At the ML-r²SCAN+rVV10 level, CoAl (110) on top of ThO2 (110) (fluorite type) shows an interface spacing of 2.35 Å.

At the ML-r²SCAN+rVV10 level, Pd (001) on top of TaN-ended Ta2N (−12−11) (ε-Fe2N type) shows an interface spacing of 2.01 Å.

At the ML-r²SCAN+rVV10 level, K (110) on top of NiSi (111) (MnP type) shows an interface spacing of 2.00 Å.

At the ML-r²SCAN+rVV10 level, Cr (110) on top of KTaO3 (110) (cubic perovskite type) shows an interface spacing of 1.26 Å.

According to ML-r²SCAN+rVV10, Sn (100) on top of HfC (110) (rock salt type) has an interface spacing of 2.16 Å.

At the ML-r²SCAN+rVV10 level, AgMg (110) on top of PbWO4 (101) (scheelite type) shows an interface spacing of 2.19 Å.

According to ML-r²SCAN+rVV10, Re(0001) on HfO2(210) (polar orthorhombic hafnia structure) has an interface spacing of 1.80 Å.

According to ML-r²SCAN+rVV10, Ru (0001) on top of Al-ended Ti2AlN (0001) (211 MAX type) has an interface spacing of 2.06 Å.